Learned estimates of DFT results for materials that may not exist.

[ML-r²SCAN with spin–orbit coupling] Li₆MoO₆ [R3̄]: conduction spin splitting = 0.0 meV
[ML-r²SCAN with spin–orbit coupling] MgBi₂Se₄ [C2/m]: conduction spin splitting = 0.0 meV
[ML-r²SCAN with spin–orbit coupling] B₁₆H₁₅IO₂ [P1̄]: conduction spin splitting = 0.0 meV
[ML-r²SCAN with spin–orbit coupling] Ba₃Mg₂Zn₆O₁₆ [P1̄]: conduction spin splitting = 0.0 meV